Output of a DFT surrogate (not calculations).

According to ML-r2SCAN, the (110) surface of TaNb3 (space group Fm-3m) has a work function φ of 4.60 eV.
At the ML-r2SCAN level, LaFe2C2 (space group I4/mmm) shows a plasma frequency of 3.42 eV.
According to ML-r2SCAN with HSE06 band edges, H-terminated diamond(111) covered by IrTe2 (remark: this method failed a lab check) has an n-type SBH of 4.86 eV.
According to ML-r2SCAN, GaAuZn4 (space group Cmmm) has a bulk elastic modulus of 93 GPa.